Surrogate-model predictions

Calculations on Fm-3m LaTe(100) on Ccce AuSn4(010) with ML-r2SCAN+rVV10 yield a W_sep of 1.3 J/m2.
Calculations on tantalum phosphide (001) deposited on Ti₂InN (101̄0) with ML-r2SCAN+rVV10 yield a W_sep of 2.6 J/m2.